Values estimated by a neural network

When the yttrium phosphate (100) (zircon type)/rhodium (111) interface is calculated with ML-r²SCAN+rVV10 with HSE06 band edges, the n-type Schottky barrier is 4.04 eV.
We ran ML-r²SCAN+rVV10 on Fm-3m RbCl(100) on Fm-3m Rh(111) (remark: this method failed a lab check) and found that its work of separation per unit area is 0.62 J m-2.
When the largely disordered SiRh/zirconia interface, with 4.5 O/nm² at the interface is calculated with ML-r²SCAN (remark: a learned potential made the glass), the ideal work of separation with unrelaxed surfaces is 3.57 J m-2.
We ran ML-r²SCAN+rVV10 on cubic Cs₂NaYI₆(110) in Fm3̄m and found that its γ_surf is 0.23 J m-2.
We ran an ML model of the study of adsorption in HSE06 (starting from r²SCAN's structures) on tetragonal Al₂GeS(110) in I4̄2d and found that its CO adsorption energy (HSE06) is -0.48 eV.
When hexagonal CaGaC₃(0001) in P6/mmm is calculated with ML-r²SCAN, the r2SCAN-calculated carbon adsorption energy ΔE_C is 3.74 eV.
We ran ML-r²SCAN+rVV10, quasi-harmonic to first order on orthorhombic Ca₆Y₃Sc₂TiS₁₂ in Cmc2₁ and found that its mean linear thermal expansion coefficient at 300 K from r2SCAN is 11.6 10⁻⁶/K.
When Ni4VO8 in C2/m is calculated with ML-HSE06, the predicted electronic band gap is 1.43 eV.
When a (001) slab of tetragonal Ag₃PS₄ (silver thiophosphate) in I4̄2m is calculated with ML-r²SCAN+D4, the E_vac − E_VBM is 5.54 eV.
We ran ML-HSE06 on tetragonal C₁₆H₁₆BLiO₂₀ in I4̄ and found that its predicted electronic band gap is 5.20 eV.
We ran ML-HSE06 + spin-orbit coupling on the InGaAs (81.25% In)–InAlAs (31.25% In) heterointerface, pseudomorphic on InP(001) (remark: this method failed a lab check) and found that its electron barrier from In₀.₈₁₂₅Ga₀.₁₈₇₅As into In₀.₃₁₂₅Al₀.₆₈₇₅As is 0.93 eV.
We ran ML-HSE06 on monoclinic Ba₃SrLuMnSn₂O₁₀ in P2₁ and found that its ΔEf is -2.48 eV atom⁻¹.
We ran ML-r²SCAN with HSE06 band edges on the chromium diboride/zinc oxide (101̄0) interface (remark: this method failed a lab check) and found that its n-type Schottky barrier is -0.04 eV.
When Y2Ti7In2N3 in Pnma is calculated with ML-PBEsol, the ΔEf is -1.00 eV atom⁻¹.
We ran ML-HSE06 on triclinic Li₅Cd₂MnO₈ in P1 and found that its predicted electronic band gap is 1.19 eV.
When hexagonal Li₂PdAs₃ in P6₃/mmc is calculated with ML-PBEsol + spin-orbit coupling, the electrical resistivity at 300 K is 50 uOhm cm.
When a trigonal MgBe₂N₂ (0001)/hexagonal gallium nitride (112̄0) junction is calculated with ML-r²SCAN+rVV10 with HSE06 band edges, the hole barrier from MgBe₂N₂ into GaN is 0.22 eV.
We ran ML-r²SCAN on orthorhombic KMn₁₀Ge₆Rh in Cmce and found that its bulk modulus is 52 GPa.
We ran ML-r²SCAN on hexagonal Pb₅As₃O₉Br in P6₃/m and found that its electron band mass is 0.69 m0.
We ran ML-r²SCAN+rVV10 with HSE06 band edges on Bi(0001) on SrMoO4(001) (scheelite structure) and found that its n-type Schottky barrier is 1.10 eV.
When tetragonal LuGeN₂ in P4/mmm is calculated with ML-r²SCAN, the bulk modulus is 181 GPa.
When cubic SrLaAgSn(110) in F4̄3m is calculated with ML-r²SCAN, the γ_surf is 0.69 J m-2.
We ran ML-r²SCAN+rVV10 with HSE06 band edges on a rhombohedral CaSnF₆ (011̄2)/cubic zinc telluride (110) junction and found that its hole barrier from CaSnF₆ into ZnTe is -6.22 eV.
When tetragonal SrCu₂SiO₄ in I4̄2m (T = 300 K) is calculated with ML-r²SCAN, the isotopically pure κph is 1.83 W/m-K.
When amorphous Hf89Al11 oxynitride with 17% N is calculated with ML-r²SCAN+rVV10 (remark: a learned potential made the glass), the formation energy relative to the pure elements is -3.31 eV atom⁻¹.
We ran ML-r²SCAN on tetragonal LaMgNbO₅ in P4/nmm and found that its ΔEf is -3.21 eV atom⁻¹.
When a neutral O monovacancy in rhombohedral Mg₂GeTiO₆ in R3 (in the oxygen-rich limit) is calculated with ML-r²SCAN, the ΔEf is 5.29 eV.
We ran ML-r²SCAN with HSE06 band edges on a N-on-O substitution in tetragonal SiGeO₄ in I4₁md (remark: further charges may be stable) and found that its ε(0/−) − Ev is 2.39 eV.
We ran ML-r²SCAN+rVV10 with HSE06 band edges on a tetragonal barium orthoplumbate (001)/cubic gallium arsenide (100) junction, fit 2 and found that its hole barrier from Ba₂PbO₄ into GaAs is -2.46 eV.
When Pt5Ga3 on 4H-SiC(0001) is calculated with ML-r²SCAN, the interfacial energy σ is 0.83 J m-2.
When amorphous Ni₆₅Ti₂₈Cu₇ is calculated with ML-r²SCAN (remark: a learned potential made the glass), the dens. is 7.69 g/cm3.
We ran ML-r²SCAN on orthorhombic In₂Ga₃P₃S₃ in Pmm2 (T = 300 K) and found that its isotopically pure κph is 7.6 W/m-K.